Surrogate-model predictions

* wurtzite zinc(II) oxide, defect pair of Zn-site Ge and O-site N: ML-HSE06 binding energy Eb (Ge_Zn[+2] + N_O[-1] ⇌ (Ge_Zn-N_O)[+1], energy released on pairing) 1.9 eV
* α-quartz silicon dioxide in P3_221, defect pair of Si-site Y and Si-site Zr: ML-predicted HSE06 binding energy Eb (neutral pair from neutral constituents, energy released on pairing) 0.42 eV
* 4H-silicon carbide, defect pair of C-site Se and C-site Te: surrogate HSE06 binding energy Eb (Se_C[+1] + Te_C[0] ⇌ (Se_C-Te_C)[+1], energy released on pairing) 0.11 eV
* cubic Sc2O3 in Ia-3, Ag on Sc's site next to Ga on Sc's site: ML-estimated HSE06 binding energy Eb (Ag_Sc[-2] + Ga_Sc[0] ⇌ (Ag_Sc-Ga_Sc)[-2], energy released on pairing) 0.21 eV
* InGaZnO4 (IGZO) in P2/m, defect pair of Zn-site La and Zn-site Ti, long-range-ordered alloy: ML-HSE06 binding energy Eb (La_Zn[+1] + Ti_Zn[+2] ⇌ (La_Zn-Ti_Zn)[+3], energy released on pairing) -0.43 eV
* diamond cubic Si in Fd-3m, interstitial Co next to interstitial Cr: ML-HSE06 binding energy Eb (EF at the VBM, energy released on pairing) -0.09 eV
* monoclinic HfO2 in P21/c, Sn on Hf's site next to interstitial H: ML-predicted HSE06 binding energy Eb (Sn_Hf[-2] + H_i[-1] ⇌ (Sn_Hf-H_i)[-3], energy released on pairing) -0.14 eV
* beta-gallium(III) oxide, defect pair of O-site Te and a Cu interstitial defect: ML-HSE06 binding energy Eb (Te_O[+4] + Cu_i[+2] ⇌ (Te_O-Cu_i)[+6], energy released on pairing) -1.55 eV
* wurtzite aluminum nitride in P6_3mc, defect pair of Al-site Mn and Al-site Mn: ML-predicted HSE06 binding energy Eb (Mn_Al[-1] + Mn_Al[0] ⇌ (Mn_Al-Mn_Al)[-1], energy released on pairing) 0.44 eV
* zinc-blende gallium(III) arsenide in F-43m, defect pair of Ga-site Ge and a Cl interstitial defect: ML-HSE06 binding energy Eb (EF at the VBM, energy released on pairing) -0.24 eV
* α-gallium(III) nitride, defect pair of N-site O and a Ga interstitial: ML-HSE06 binding energy Eb (O_N[+1] + Ga_i[+1] + 2 e⁻ ⇌ (O_N-Ga_i)[0], energy released on pairing) 0.82 eV
* θ-aluminum oxide, defect pair of Al-site Ca and Al-site Sc: estimated HSE06 binding energy Eb (Ca_Al[+1] + Sc_Al[0] ⇌ (Ca_Al-Sc_Al)[+1], energy released on pairing) 0.15 eV
* 2H-tungsten diselenide in P6_3/mmc, defect pair of W-site Ta and W-site Ti: ML-HSE06 binding energy Eb (Ta_W[-1] + Ti_W[0] ⇌ (Ta_W-Ti_W)[-1], energy released on pairing) -0.05 eV
* β-silicon nitride in P6_3/m, defect pair of a Si-on-N antisite and Si-site Y: surrogate HSE06 binding energy Eb (Si_N[+1] + Y_Si[-1] ⇌ (Si_N-Y_Si)[0], energy released on pairing) 0.72 eV
* diamond-cubic Ge in Fd-3m, Cl on Ge's site next to Mo on Ge's site: ML-estimated HSE06 binding energy Eb (Cl_Ge[+2] + Mo_Ge[+1] ⇌ (Cl_Ge-Mo_Ge)[+3], energy released on pairing) 1.06 eV
* BN (boron nitride) in F-43m, defect pair of B-site Ta and a B vacancy: ML-HSE06 binding energy Eb (Ta_B[+1] + V_B[-3] ⇌ (Ta_B-V_B)[-2], energy released on pairing) 3.67 eV
* rutile GeO2 in P42/mnm, La on Ge's site next to a vacancy of Ge: surrogate HSE06 binding energy Eb (neutral pair from neutral constituents, energy released on pairing) 2.62 eV
* CuAu-type In0.5Ga0.5As, defect pair of In-site Cu and In-site Si, long-range-ordered alloy: estimated HSE06 binding energy Eb (EF at the VBM, energy released on pairing) 0.27 eV
* zinc-blende SiGe in F-43m, Pd on Ge's site next to interstitial O, an ordered alloy: ML-estimated HSE06 binding energy Eb (EF at midgap, energy released on pairing) 0.59 eV
* C (carbon) in Fd-3m, defect pair of Be on a lattice site and a Cr interstitial defect: estimated HSE06 binding energy Eb (Be_C[-1] + Cr_i[+2] ⇌ (Be_C-Cr_i)[+1], energy released on pairing) 5.05 eV
* cubic zinc sulphide, defect pair of a Cr interstitial defect and a K interstitial defect: ML-estimated HSE06 binding energy Eb (EF at the VBM, energy released on pairing) -0.63 eV
* bixbyite indium(III) oxide, defect pair of In-site Li and an In vacancy: ML-predicted HSE06 binding energy Eb (Fermi level at the host's own trapped hole's level, energy released on pairing) 0.86 eV
* zinc-blende ZnSe, defect pair of Zn-site Zr and a H interstitial defect: surrogate HSE06 binding energy Eb (neutral pair from neutral constituents, energy released on pairing) 1.65 eV
* rutile stannic oxide in P4_2/mnm, defect pair of Sn-site Li and O-site N: ML-predicted HSE06 binding energy Eb (Li_Sn[0] + N_O[0] ⇌ (Li_Sn-N_O)[0], energy released on pairing) 3.01 eV
* wurtzite beryllia in P6_3mc, defect pair of Be-site In and a Li interstitial defect: surrogate HSE06 binding energy Eb (In_Be[-1] + Li_i[0] ⇌ (In_Be-Li_i)[-1], energy released on pairing) 2.08 eV
* zinc-blende aluminum arsenide, defect pair of Al-site Fe and As-site S: ML-estimated HSE06 binding energy Eb (Fe_Al[0] + S_As[+1] ⇌ (Fe_Al-S_As)[+1], energy released on pairing) 0.28 eV
* 2H-molybdenum disulphide, defect pair of S-site Se and a Cu interstitial defect: ML-HSE06 binding energy Eb (EF at the VBM, energy released on pairing) 0 eV
* cubic BAs in F-43m, Ag on B's site next to F on As's site: ML-predicted HSE06 binding energy Eb (EF at midgap, energy released on pairing) 3.18 eV